Surrogate-model predictions

[ML-estimated r2SCAN+rVV10] CsF(100) grown on LiH(100): work of separation (WoS) = 0.28 J m⁻²
[ML-estimated r2SCAN+rVV10] LiO(10-12) grown on Te(10-10): work of separation (WoS) = 0.55 J m⁻²
[ML-estimated r2SCAN+rVV10] Fd-3m LaMg2(111) on F-43m TiPtSn(110) (remark: this method failed a lab check: work of separation): work of separation (WoS) = 2.57 J m⁻²
[ML-estimated r2SCAN+rVV10] ZnIn2Se4(001) grown on NaCl(110): work of separation (WoS) = 0.54 J m⁻²
[ML-estimated r2SCAN+rVV10] film of Cr(110) on Hf-ended aluminium diboride-type HfB2(0001) (remark: this method has passed no lab check, and failed one on pairs that react): interfacial cleavage energy = 4.96 J m⁻²
[ML-estimated r2SCAN+rVV10] Ir(111) grown on Ru(0001): work of separation (WoS) = 6.3 J m⁻²
[ML-estimated r2SCAN+rVV10] film of Na(110) on pseudobrookite-type Ta3N5(110) (remark: this method failed its lab check): interfacial cleavage energy = 1.04 J m⁻²
[ML-estimated r2SCAN+rVV10] Pm-3m MgPd(110) on P63mc CdSe(10-10) (remark: this method failed a lab check: work of separation): work of separation (WoS) = 1.18 J m⁻²
[ML-estimated r2SCAN+rVV10] NiTe2(0001) grown on Ba3MgNb2O9(0001) (remark: this method failed a lab check: work of separation): work of separation (WoS) = 0.46 J m⁻²
[ML-estimated r2SCAN+rVV10] LiCl(100) grown on HfO2(010) (Pbca): work of separation (WoS) = 1.3 J m⁻²
[ML-estimated r2SCAN+rVV10] F-43m InP(111)A on P63mc CdSe(0001)A: work of separation (WoS) = 0.68 J m⁻²
[ML-estimated r2SCAN+rVV10] Fm-3m Co(100) on R-3m PtCoO2(11-20): work of separation (WoS) = 2.84 J m⁻²
[ML-estimated r2SCAN+rVV10] WN(10-10) grown on NiS(11-20): work of separation (WoS) = 0.96 J m⁻²
[ML-estimated r2SCAN+rVV10] R-3m KLaO2(10-14) on Pca21 ZrO2(100): work of separation (WoS) = 1.27 J m⁻²
[ML-estimated r2SCAN+rVV10] film of Cu(111) on HfO2(001) (tetragonal zirconia type) (remark: this method failed a lab check: a work of adhesion's change between two substrates): interfacial cleavage energy = 0.85 J m⁻²
[ML-estimated r2SCAN+rVV10] α-W(110) grown on PrCd(100): work of separation (WoS) = 3.16 J m⁻²